# Approximate values from a learned model for materials that may not exist (not calculations)

When S migration by the vacancy mechanism in PdS2 (P-3m1) (path: the easiest) is calculated with ML-r²SCAN+rVV10 on a learned potential's paths, the migration energy barrier is 1.28 eV.
We ran ML-HSE06 on a learned potential's paths on Sc migration by the vacancy mechanism in Sc8SbAs7 (F-43m) (charge: 3, path: the easiest) and found that its migration energy barrier is 1.44 eV.
We ran ML-r²SCAN+U on a learned potential's paths on O migration by the vacancy mechanism in Fe4O5 (Cmcm) (charge: -2, path: the easiest) and found that its migration energy barrier is 0.61 eV.
We ran ML-r²SCAN+rVV10 on a learned potential's paths on tellurium vacancy migration in ordered Mg0.5Cd0.5Te (P-4m2, no. 115) (ion charge: -2, path: the easiest) and found that its migration energy barrier is 1.13 eV.
When Sr(i) migration in melilite Sr2CoGe2O7 (ion charge: 2, path: the easiest) is calculated with ML-HSE06 on a learned potential's paths, the migration energy barrier is 0.67 eV.
When B(i) migration in Gd2GeB2O8 (P2_1/c, no. 14) (ion charge: 2, path: the easiest) is calculated with ML-r²SCAN on a learned potential's paths, the migration energy barrier is 0.99 eV.
When K(i) migration in dipotassium triselenide (Cmc2_1, no. 36) (ion charge: 1, path: the easiest) is calculated with ML-HSE06 on a learned potential's paths, the migration energy barrier is 0.22 eV.
When Co(i) migration in CoVO3 (R-3, no. 148) (ion charge: 1, path: the easiest) is calculated with ML-r²SCAN on a learned potential's paths, the migration energy barrier is 1.27 eV.